ML estimates for materials that may not exist (not simulated directly).

With ML-r2SCAN meta-GGA, we obtain for orthorhombic NaCa2Cl5 in Cmcm an ε(0) of 5.40. With ML-r2SCAN meta-GGA, we obtain for monoclinic YbAl2S4 in C2 an ε(0) of 10.1. With ML-r2SCAN meta-GGA, we obtain for orthorhombic SnLa3VO8 in Cmcm an ε(0) of 19.2. With ML-r2SCAN and r2SCAN+rVV10, we obtain for orthorhombic MgCa2Se2S in Cmc21 an ε(0) of 9.3.